Predictions of a model fitted to DFT for known or invented materials:

Crystal & Space group & Method & Result \\
\hline
orthorhombic Ti3RuIr2 & Cmmm, no. 65 & ML-DFT-r2SCAN & bulk resistivity times mean free path along the axis where the product is largest 12.0 ×10⁻¹⁶ Ω m² \\
hexagonal CsLaO2 & P63/mmc, no. 194 & ML-DFT-r2SCAN & highest LO phonon frequency at Γ 457 1/cm \\